At 300 K, H14N5F17 has an ML-estimated fundamental gap of 6.84 electronvolts.
"RbAs4F13 [I4/m]","ML-estimated formation enthalpy","-2.31 eV/atom"